Estimates, from a fitted model

# ML-estimated heat of formation [eV/atom]
FeBr2O6, -0.33
Pnma LaTeF, -2.97
CuPt2, -0.07
GeO1.9S0.1, -1.89
Ag2CsAs2PS7, -0.43
Na3Fe2Sb3, -0.27
Rh3C, -0.01
TaCu2, -0.01